Machine-learning estimates for real and hypothetical materials.

Na (110) deposited on SnO2 (110)
functional: ML-r2SCAN+rVV10 with HSE06 band edges
Schottky barrier Φn: -0.7 eV

tetragonal K2SrOsO6 [I4/m], V_O migration, ion charge: -2, path: the easiest
functional: ML-HSE06 on a learned potential's paths
activation energy for migration: 0.8 eV

tetragonal CuZnPS4 [I-4]
functional: ML-DFT (r2SCAN)
mh: 1.5 m0

amorphous Hf57Al28Nb15 oxide
functional: ML-r2SCAN+rVV10
remark: a learned potential made the glass
Young's modulus (Y): 142 GPa

orthorhombic Na4Sc3Si3O12Cl [Cmcm]
functional: ML-DFT (r2SCAN)
electron effective mass m*: 2.4 m0

InN (11-20)/CuGaO2 (01-12) junction
functional: ML-r2SCAN+rVV10 with HSE06 band edges
valence band lineup (InN measured from CuGaO2): -0.3 eV

monoclinic Rb3Al2As3 [P21/m], at 300 kelvin
functional: ML-r2SCAN+rVV10
lattice contribution to thermal conductivity in the isotopically pure limit: 1.0 W/(m·K)

Ca3In2Si3O12 [Ia-3d], Ce on In's site
functional: ML-hybrid DFT (HSE06)
remark: further charges may be stable
trap level Et − Ev (+1/0): 3.3 eV

NbPd3 (001) contact on Sr2TiO4 (001)
functional: ML-r2SCAN+rVV10 with HSE06 band edges
remark: this method failed a lab check
Schottky barrier Φn: -0.1 eV

ZnMoS4 [P2/c], (010) surface
functional: ML-r2SCAN+U+rVV10
IP: 5.8 eV

Mg2InAsTe2 [Immm], (103) surface
functional: ML-r2SCAN+rVV10
IP: 5.1 eV

Mo2N/Ga2AsP (110) Schottky contact
functional: ML-DFT (r2SCAN)
interfacial energy: 1.3 J m⁻²

amorphous Hf0.67Ga0.24Si0.09O0.9N0.65
functional: ML-r2SCAN+rVV10
remark: a learned potential made the glass
formation energy E_f: -2.5 eV per atom

monoclinic selenium trioxide (SeO3) [C2/m]
functional: ML-r2SCAN and r2SCAN+rVV10
static relative permittivity: 6.0

monoclinic P2Se3O11 [P21/c]
functional: ML-DFT (r2SCAN)
electron effective mass m*: 4 m0

tetragonal La2Pr2Y5Si5Ni6 [I-4]
functional: ML-DFT (r2SCAN)
plasma energy: 1.6 eV

Ba3Cu4P4 [Immm], (103) surface
functional: ML-DFT (r2SCAN)
surface energy γ: 0.6 J m⁻²

β-(Al0.25Ga0.75)2O3–β-Al0.75In0.5Ga0.75O3 heterointerface on a (001) β-Al0.75Ga1.25O3 substrate
functional: an ML model of a dielectric-dependent hybrid + spin-orbit coupling
remark: this method failed a lab check
conduction band lineup (β-Al0.75In0.5Ga0.75O3 measured from β-Al0.5Ga1.5O3): -0.4 eV

tetragonal Y6ScPt [P4/mmm]
functional: ML-DFT (r2SCAN)
bulk modulus: 48 GPa

orthorhombic Ca5Hf2As6 [Pbam]
functional: ML-r2SCAN+rVV10
electron effective mass m*: 0.5 m0

orthorhombic CuPdSe2 [Pmna], neutral point defect V_Pd, Pd-rich regime
functional: ML-r2SCAN+rVV10
E_f: 1.8 eV

amorphous SiO2-CaO-B2O3 (31.2 mol% CaO and 4.2 mol% B2O3, balance SiO2)
functional: ML-r2SCAN+rVV10
remark: a learned potential made the glass
ρ: 2.6 g/cm3

rhombohedral beryllium tungstate (BeWO4) [R3m], (11-20) surface plane
functional: ML-DFT (r2SCAN)
IP: 8.4 eV

HfTi3W4 [I4/mmm]
functional: ML-DFT (r2SCAN)
bulk modulus: 194 GPa